## Rh(001) coating on NiSi(111)
ML-r²SCAN+rVV10 results
remark: this method failed a lab check
interfacial work of separation: 4.79 J/m2

## Sr(111) coating on Li₂O(111)
ML-r²SCAN+rVV10 results
remark: this method failed a lab check
interfacial work of separation: 0.26 J/m2

## Ni(111) coating on SrMoO₃(110)
ML-r²SCAN+rVV10 results
remark: this method failed a lab check
interfacial work of separation: 2.06 J/m2

## Na(110) coating on PbWO₄(101)
ML-r²SCAN+rVV10 results
remark: this method failed a lab check
interfacial work of separation: 0.62 J/m2